These calculated values have been blurred a little, so none is exact.

The predicted [0 0 1] migration barrier for Gaᵢ migration in rutile TiO₂ (3+ charge state), using approximate DFT-HSE06, is 0.3 eV.
Approximate DFT-HSE06 predicts the association energy (W_Mo⁰ + V_Mo⁻ ⇌ (W_Mo-V_Mo)⁻, positive = bound) for a complex of a W dopant on a Mo site and a Mo monovacancy in 2H-MoS₂ to be -0.12 eV.
The short answer is that the approximate DFT-HSE06 E(In site, 1st atomic layer of InP) − E(main interface site) for Fe in place of Ga or In at the interface of In0.5Ga0.5As on InP(001) (1.43×10¹⁴ per cm²) is about -0.03 eV.
When a complex of a Ge dopant on an Al site and a N dopant on an O site in alpha-Al₂O₃ is treated with approximate DFT-r2SCAN, the association energy (Ge_Al⁺ + N_O⁺ ⇌ (Ge_Al-N_O)²⁺, positive = bound) is 0.07 eV.
Going by approximate r2SCAN+rVV10 with HSE06 band edges, the E_v(HfS₂) - E_v(MgI₂) for a vertical MgI₂/HfS₂ heterostructure of monolayers (remark: this method failed a lab check: barrier for holes) should be -0.42 eV.
In this work, the vacancy formation energy E_f for V_Cu-mediated Mg_Cu diffusion in fcc Cu at the approximate DFT-r2SCAN level is about 1.23 eV.
With the approximate DFT-r2SCAN functional, the unrelaxed W_ad for a film of crystalline Mo₃Nb on ZrO₂, with 2 interfacial O atoms per nm² (remark: a learned potential made the glass) works out to 3.63 J/m^2.
Going by approximate DFT-r2SCAN, the energy of the lowest-lying structure found with net charge +1 and pair distance 4.5 Å, referenced to the closest pair for a complex of an Al dopant on a Ga site and a Si dopant on a Ga site in wurtzite GaN should be -0.01 eV.
What does approximate r2SCAN with HSE06 band edges give for the Schottky barrier height for holes of a film of Nb₃Mo on HfO₂ (remark: a learned potential made the glass; doubtful)? 3.96 eV.
